Learned estimates of DFT results for known or invented materials (not first-principles results).

| Formula | Space group | System | Method | Result |
|---|---|---|---|---|
| hafnium zirconium indium selenide HfZrIn₂Se₄ | P4̄2m, tetragonal | - | ML-DFT (r2SCAN) | plasma frequency 2.0 eV |
| Ba₆Ta₄Fe₃Sb₂Pt₃ | Pm, monoclinic | - | ML-DFT (r2SCAN) | phonon-limited resistivity at 300 K 129 μΩ cm |
| TmFePt₆ intermetallic | P4/mmm, tetragonal | (101)-oriented surface | ML-DFT (r2SCAN) | surface energy 2.0 J/m² |
| Rb2K3NaI6 | C2/m | - | ML-hybrid DFT (HSE06) | predicted band gap 4.8 eV |